# Properties predicted by machine learning for materials that may not exist

According to ML-r2SCAN+rVV10 with HSE06 band edges, tetragonal AgAlTe2(110) deposited on orthorhombic GeAsSe(001) has a hole barrier from AgAlTe2 into GeAsSe of 0.6 eV. According to ML-r2SCAN+rVV10, a neutral S vacancy in CaMg2S3 (space group Immm) (S-rich) has an energy of formation of 4.9 eV. At the ML-DFT-r2SCAN level, Y6FeGa22 intermetallic (space group R3m, #160) shows a bulk modulus K of 77 GPa. According to ML-DFT-HSE06, a (10-2) slab of strontium copper gallium phosphide (SrCuGaP2) (space group P21/c, #14) (from the bulk band edges) has an ionization energy of 3.8 eV. According to ML-HSE06 with spin–orbit coupling, the InxGa1−xP (x = 0.4375)–AlxGa1−xAs (x = 0.5625) heterointerface grown on In0.0625Al0.9375P(001) (remark: this method failed a lab check) has an electron barrier from In0.4375Ga0.5625P into Al0.5625Ga0.4375As of -0.1 eV. According to ML-r2SCAN, averaged at 300 K, over all directions, Tl4O(CO3) (space group Cm) has a direction-averaged hole mass of 2.0 m_e. At the ML-DFT-r2SCAN level, Sc4Ni3Al intermetallic (space group P4/mmm, #123) shows an enthalpy of formation of -0.5 eV/atom. According to ML-DFT-r2SCAN, titanium rhenium carbide (Ti3Re2C) (space group P4132, #213) has a predicted bandgap of 0.0 eV. At the ML-DFT-r2SCAN level, Al5Ca6Ge6Mn2Sn2 (space group P-3m1, #164) shows a predicted bandgap of 0.0 eV. According to ML-r2SCANh, tin lead tungsten sulfide (SnPb2W3S12) (space group C2/c, #15) (remark: without LO-TO splitting) has a highest Γ-point phonon frequency of 483 1/cm. At the ML-r2SCAN+rVV10 level, a (001)-oriented Ga3O6Sb surface (space group P21/m, #11) (from the bulk band edges) shows an ionization energy of 6.5 eV. According to ML-r2SCAN+rVV10, amorphous Sb13In20Te67 (remark: a learned potential made the glass) has a modulus of elasticity in tension of 23 GPa. According to ML-DFT-r2SCAN, the RuO2–diamond(110) interface has an interfacial energy of 3.0 J m-2. At the ML-DFT-r2SCAN level, the RhIn–Si(100) interface, with interfacial Se shows an interfacial energy of 0.1 J m-2. According to ML-r2SCAN+U, LiMoO5P (space group P-1, #2) has a modulus of rigidity of 56 GPa. According to ML-HSE06 with spin–orbit coupling, In0.4375Ga0.5625P/AlP on GaP(001) (remark: this method failed a lab check) has a hole barrier from In0.4375Ga0.5625P into AlP of 0.8 eV. At the ML-r2SCAN+rVV10 level, the Co(0001)/AlPO4(10−12) interface (remark: this method failed a lab check) shows a work of separation of 0.8 J m-2. At the ML-BEEF-vdW, on RPBE's structures level, the (001) surface of Sn4Zn3 (space group I4/mmm) shows a H adsorption energy (BEEF-vdW) of 0.5 eV. According to ML-r2SCAN+rVV10, BrClRb2 (space group P4/mmm, #123) has an electron band mass of 0.4 m_e. According to ML-r2SCAN+rVV10, a dilute solid solution of palladium in Sb (space group R-3m, #166) has a solution energy referenced to the solute's elemental chemical potential of 0.1 eV. At the ML-r2SCAN+rVV10 level, TaNi2Te3 in bilayer form (remark: this method failed a lab check) shows a work of separation of 0.35 J m-2. According to ML-r2SCAN, quasi-harmonic to first order, AlCuSeTe (space group Cc, #9) has an average linear CTE at 300 K (r2SCAN) of 9 ppm/K. At the ML-DFT-r2SCAN level, the (11-23) surface of Fe8Ni (space group R-3) shows a vacuum work function of 4.1 eV. At the ML-HSE06 with spin–orbit coupling level, the In0.9375Ga0.0625As0.25P0.75–GaAs1−xSbx (x = 0.125) heterointerface grown on InP(001) (remark: this method failed a lab check) shows an electron barrier from In0.9375Ga0.0625As0.25P0.75 into GaAs0.875Sb0.125 of 0.0 eV.